In place of calculations or measurements, all entries below give a machine-learned model's estimate of what the named method would yield. Some random noise has been added.

In estimated r²SCAN, the segregation energy (energy change on moving the dopant from inside the semiconductor to its most stable interface site) associated with the Hf/Si(110) interface with the As_Si substitutional defect (remark: an idealized interface) is about -0.59 eV.
The short answer is that the estimated r²SCAN interface segregation energy (lowest-energy interface site minus semiconductor bulk site) for Bi at a site normally held by Ge at the boundary between Ge(111) and a film of TiSi (FeB type) (remark: an idealized interface) is about -1.2 eV.
The value we adopt for the estimated r²SCAN interfacial segregation energy (energy at the preferred interface site, taking the semiconductor interior as zero) of Na at an interstitial site at the PdGe/Si(111) interface (remark: an idealized interface) is -0.9 eV.
The estimated r²SCAN prediction for the best-site segregation energy of FeGe on Ge(100) with the Cl interstitial at the interface (remark: an idealized interface) is -2.7 eV.
Our estimated r²SCAN estimate of the dopant segregation energy for the Ti interstitial at the junction of HfSi (FeB type) and SiGe(100) (remark: an idealized interface) is -2.4 eV.
If estimated r²SCAN is used for one Ge atom in place of a host Si atom at the interface between Zn and Si(111) (remark: an idealized interface), the resulting interfacial dopant segregation energy is about -0.1 eV.
For the segregation energy (minimum dopant energy over interface sites minus its energy within the semiconductor) for an interstitial Hf atom at the boundary between Si(111) and a film of V₃Pt (relaxed from COD 1538794) (remark: an idealized interface), the estimated r²SCAN value is -2.3 eV.
